ML estimates.

We ran ML-r2SCAN on Na2TiF6 in Fm-3m, cubic and found that its hole effective mass mp* is 5.1 mₑ.
We ran ML-r2SCAN on In18Po21PdRu3 in Imm2, orthorhombic and found that its B0 is 34.4 GPa.
When the Cd_i defect in ordered Hg0.25Cd0.75S in P-43m, cubic (defect formation energy minimized over growth conditions) is calculated with ML-r2SCAN+rVV10 with HSE06 band edges (remark: further charges may be stable), the midgap formation energy is 1.23 eV.
We ran ML-HSE06 on the Mo_Nb defect in KCu2NbSe4 in Ama2, orthorhombic (remark: further charges may be stable) and found that its transition level ε(-/0) measured from the VBM is 1.86 eV.
We ran an ML model of the study of adsorption in HSE06+D4 (starting from r2SCAN's structures) on AlSnTaO6(010) surface in Pbcn, orthorhombic and found that its adsorption energy E_ads of CO calculated using HSE06 with the D4 dispersion correction is -0.66 eV.
When the amorphous HfO2–crystalline Mo3ScN4 interface, with 7 O/nm² at the interface is calculated with ML-r2SCAN (remark: a learned potential made the glass), the W_sep (unrelaxed) is 3.78 J m⁻².
We ran ML-r2SCAN on Hf3Sc9C8 in P321, trigonal and found that its ΔEf is -0.72 eV/atom.
When interstitial Cd in Cd4MnS5 in I-4 is calculated with ML-DD-RSH-CAM (remark: further charges may be stable), the transition level ε(0/+) measured from the VBM is 2.68 eV.